ML estimates for real and hypothetical materials

We ran ML-r2SCAN on Au$_{2}$Pt$_{8}$Ni$_{2}$Nb$_{10}$Ca (P$\bar{1}$, no. 2) and found that its ρ$_{0}$ × λ is 17 ×10⁻¹⁶ Ω m².